ML estimates for materials that may not exist (not simulated directly).

Compound & Symmetry & Method & me*[001] [m_0] \\
\hline
MgCr2O7 (magnesium dichromate) & P21 & ML-r²SCAN & 8.1 \\
EuFeWO6 & P-31c & ML-r2SCAN+U & 16.9 \\